Rough figures, taken from calculations and perturbed at random

Q: What does approximate r²SCAN give for Zr interstitial migration in aluminum nitride (4+ charge state) (remark: In r2SCAN a form with the displaced host atom further from the guest, or the host further rearranged, lies up to 0.6 eV below the lowest compact form)?
A: The barrier to migration along the (0 0 1) plane is 1.82 eV.